ML-r2SCAN+rVV10 with HSE06 band edges predicts that the purple plague (111)–gallium telluride monolayer interface (remark: this method failed a lab check) has an n-SBH of 0.56 eV.